Surrogate-model predictions

Q: What does surrogate r²SCAN+rVV10 give for AlB2-type YSi₂(112̄0) on Te₂O₅(101̄) (remark: this method failed a lab check: work of separation)?
A: The interfacial work of separation is 2.79 J/m².

Q: What does surrogate r²SCAN+rVV10 give for Ta₄N₅(001) on NbAs₂(201̄)?
A: The interfacial work of separation is 1.74 J/m².

Task: estimate the surrogate r²SCAN+rVV10 result for P63/mmc Ru(10-10) on I41/a SrWO4(101) (remark: this method failed a lab check: work of separation).
Answer: interfacial work of separation 0.88 J/m²

Task: estimate the surrogate r²SCAN+rVV10 result for YNi₂(111) on Pb₂ZrTiO₆(110) [perovskite (100)] (remark: this method failed a lab check: work of separation).
Answer: interfacial work of separation 2.68 J/m²

Q: What does surrogate r²SCAN+rVV10 give for Fm-3m Ag(100) on Pnma FeB(001)?
A: The interfacial work of separation is 2.28 J/m².

Q: What does surrogate r²SCAN+rVV10 give for Ir(111) deposited on rock salt-structured NbC(110) (remark: this method has passed no lab check, and failed one on pairs that react)?
A: The interfacial work of separation is 4.89 J/m².

Q: What does surrogate r²SCAN+rVV10 give for LuMg(100) on SrSn₂As₂(0001)?
A: The interfacial work of separation is 1.83 J/m².

Q: What does surrogate r²SCAN+rVV10 give for Fd-3m YIr2(100) on I-4 ZnGa2Se4(100) (remark: this method failed a lab check: work of separation)?
A: The interfacial work of separation is 1.85 J/m².